{"compound": "2H ε-GaSe", "system": "F-for-Se substitution, growth conditions giving the lowest defect formation energy", "method": "ML-r²SCAN+rVV10 with HSE06 band edges", "remark": "further charges may be stable", "formation energy at the VBM for charge state -1 [eV]": 2.48}
{"compound": "InAs", "space_group": "P63mc", "system": "Mg on In's site, in the growth that favours it most", "method": "ML-r²SCAN+rVV10 with HSE06 band edges", "remark": "further charges may be stable", "formation energy at the VBM for charge state -1 [eV]": 0.75}